Estimates from a network trained on simulations for materials that may not exist:

1. ThAs8O18 (C2/c, no. 15): ML-r2SCAN meta-GGA ε_elec from r2SCAN 3.5
2. Na3CeBr6 (C2): ML-HSE06 hybrid DFT ion-clamped dielectric constant 2.8
3. actinium trihydride (P63/mmc, no. 194): ML-HSE06 hybrid DFT ion-clamped dielectric constant 5.6
4. Hf3O5(O2) (P21/m, no. 11): ML-HSE06, on the structure from r²SCAN+U ion-clamped dielectric constant 4.2
5. thallium uranate (I4/mmm, no. 139): ML-HSE06 hybrid DFT ion-clamped dielectric constant 4.9
6. K3Zn2Ge3Br13 (C2/c, no. 15): ML-HSE06 hybrid DFT ion-clamped dielectric constant 3.7
7. Mg2AuTaO6 (P21/m): ML-r2SCAN meta-GGA ion-clamped dielectric constant 5.0
8. CsZn(GeO3)(OH) (Pc, no. 7): ML-r2SCAN meta-GGA ion-clamped dielectric constant 2.8
9. ordered Ca2Si0.875Ge0.125 (Fm-3m, no. 225): ML-r2SCAN meta-GGA ion-clamped dielectric constant 12
10. La3InTe6 (Pnnm, no. 58): ML-r2SCAN meta-GGA ion-clamped dielectric constant 11
11. K3GdSi2O7 (P-1, no. 2): ML-r²SCANh ion-clamped dielectric constant 2.7
12. Zn3TiTe2F6 (C2, no. 5): ML-r2SCAN meta-GGA ion-clamped dielectric constant 5.0
13. K2SrO2 (Pbcn, no. 60): ML-HSE06 hybrid DFT ion-clamped dielectric constant 2.8
14. Ba3CoSb2O9 (P63/mmc): ML-HSE06 hybrid DFT ion-clamped dielectric constant 3.8
15. RbTi3O(PO4)(P2O7)2 (Cm, no. 8): ML-HSE06 hybrid DFT ion-clamped dielectric constant 3.0
16. BiCuMo2O8 (P-1, no. 2): ML-HSE06 hybrid DFT ion-clamped dielectric constant 5.6
17. RaZn3O4 (P-43n): ML-r2SCAN meta-GGA ion-clamped dielectric constant 4.5
18. NaMnAs (P4/nmm, no. 129): ML-HSE06 hybrid DFT ion-clamped dielectric constant 7.9
19. NaSbN2 (C2/c, no. 15): ML-r2SCAN meta-GGA ion-clamped dielectric constant 5.3
20. Li3In(PO4)2 (C2/m): ML-r²SCAN+U ion-clamped dielectric constant 2.8
21. ordered Zn0.75Cd0.25Te (P-4m2, no. 115): ML-r2SCAN meta-GGA ε_elec from r2SCAN 7.7
22. Ba2BiCoO5 (P1, no. 1): ML-r2SCAN meta-GGA ion-clamped dielectric constant 5.0
23. Ti3Ni3Sb4 (I-43d, no. 220): ML-r2SCAN meta-GGA ion-clamped dielectric constant 32
24. Ba6YAl(BO3)6 (R-3, no. 148): ML-HSE06 hybrid DFT ion-clamped dielectric constant 3.1